Estimates from a network trained on simulations for materials that may not exist (not simulated directly):

Within ML-HSE06, cubic Ra2CeRuO6 (110) (No. 225) (from the bulk band edges) is found to have an E_vac − E_VBM of 5.12 eV.
Within ML-r²SCAN+rVV10, orthorhombic PbCl2(101) deposited on SiO2(110) (I-42d), coincidence cell 2 (remark: this method failed a lab check) is found to have a work per unit area to separate the interface into two free surfaces of 1.30 J/m2.